Approximate values from a learned model for possibly hypothetical materials (not simulated directly).

- film of C-type Ho$_2$O$_3$ (100) on trigonal SrMg$_2$N$_2$ (10-11): ML-r2SCAN+rVV10 (remark: this method failed a lab check) work of separation per unit area 1.49 J m⁻²
- film of tetragonal TaTe$_4$ (100) on orthorhombic BaTiO$_3$ (010): ML-r2SCAN+rVV10 (remark: this method failed a lab check) work of separation per unit area 0.34 J m⁻²
- P6/mmm VB2(10-11) on P-3m1 CaMg2As2(0001), fit 3: ML-r2SCAN+rVV10 (remark: this method failed a lab check) work of separation per unit area 1.14 J m⁻²
- film of tetragonal LuVO$_4$ (100) on half-Heusler YPtSb (110): ML-r2SCAN+rVV10 (remark: this method failed a lab check) work of separation per unit area 1.23 J m⁻²
- Pnma LaAsTe(100) on I41md NbAs(001), fit 2: ML-r2SCAN+rVV10 (remark: this method failed a lab check) work of separation per unit area 2.10 J m⁻²
- film of trigonal CaMg$_2$Sb$_2$ (0001) on orthorhombic IrSi (011): ML-r2SCAN+rVV10 (remark: this method failed a lab check) work of separation per unit area 1.63 J m⁻²
- P63/mmc Hf(0001) on P63/mmc K3As(0001), fit 2: ML-r2SCAN+rVV10 (remark: this method failed a lab check) work of separation per unit area 0.78 J m⁻²
- film of fcc Au (111) on tetragonal LaCuOS (001): ML-r2SCAN+rVV10 (remark: this method failed a lab check) work of separation per unit area 1.54 J m⁻²
- film of cubic OsSi (100) on orthorhombic CaZrO$_3$ (010): ML-r2SCAN+rVV10 (remark: this method failed a lab check) work of separation per unit area 1.98 J m⁻²
- Fd-3m ZnRh2O4(111) on Immm K2PtS2(011): ML-r2SCAN+rVV10 (remark: this method failed a lab check) work of separation per unit area 1.64 J m⁻²
- film of cubic CsF (110) on cubic ZnSe$_2$ (100): ML-r2SCAN+rVV10 (remark: this method failed a lab check) work of separation per unit area 0.28 J m⁻²
- film of rhombohedral Ba$_3$W$_2$O$_9$ (01-12) on sillenite Bi$_{12}$GeO$_{20}$ (100): ML-r2SCAN+rVV10 (remark: this method failed a lab check) work of separation per unit area 0.74 J m⁻²